# ML estimates for materials that may not exist (not first-principles results)

Calculations on Be2P2S7 (space group C2, #5) with ML-HSE06 hybrid DFT yield an electronic permittivity of 5.1.